crystal & symmetry & case & functional & remark & result \\
\hline
PdCrNbO6 & P42nm & - & ML-r2SCAN+U & - & conduction-band effective mass 1.05 m_e \\
AlTi$_{17}$O$_{36}$ & I$\bar{4}$m2, no. 119 & - & ML-r2SCAN+U & - & compression modulus 197 GPa \\
gallium-aluminum-arsenic-antimony glass (26 at.% Ga, 17 at.% Al, 11 at.% As and 46 at.% Sb) & - & - & ML-r2SCAN+rVV10 & a learned potential made the glass & energy of formation from the elements -0.15 eV/atom \\
LiZnP$_3$O$_9$ & P2$_1$2$_1$2$_1$, no. 19 & P vacancy (V$_{P}$) diffusion, ion charge: 2, path: the easiest & ML-HSE06 on a learned potential's paths & - & E$_{mig}$ 1.81 eV \\
Sr$_3$Al$_2$N$_4$ & C2/c, no. 15 & - & ML-r2SCAN meta-GGA & without LO-TO splitting & highest-frequency Γ mode without LO–TO splitting 718 cm⁻¹ \\
Fe$_7$Co$_{24}$Sb(100) slab & Pm$\bar{3}$m, no. 221 & - & ML-r2SCAN meta-GGA & - & specific surface energy 2.26 J/m^2 \\
TiTaN$_2$(01$\bar{1}$8) slab & R$\bar{3}$m, no. 166 & - & ML-r2SCAN meta-GGA & - & adsorption energy of CO calculated with the r²SCAN functional -1.32 eV \\
Zr$_6$RuO(012) slab & P$\bar{1}$, no. 2 & - & ML-r2SCAN meta-GGA & - & electron work function 3.59 eV \\
P63/mmc Ti2AlC(0001) on P-3c1 Mg4Ta2O9(0001) & - & - & ML-r2SCAN+rVV10 with HSE06 band edges & this method failed a lab check & Φ$_{Bn}$ 0.70 eV \\
amorphous Bi69Se31 oxide & - & - & ML-r2SCAN with HSE06's shift & a learned potential made the glass; this method failed a lab check & predicted optical band gap E$_g$ from the Tauc plot 3.64 eV \\
HfOSe & Cmc2$_1$, no. 36 & - & ML-r2SCAN meta-GGA & - & ion-clamped dielectric constant (r²SCAN) 6.91 \\
Ta$_{17.8}$Si$_{16.5}$O$_{42}$N$_{23.7}$ glass & - & - & ML-r2SCAN meta-GGA & a learned potential made the glass & form. energy -2.14 eV/atom \\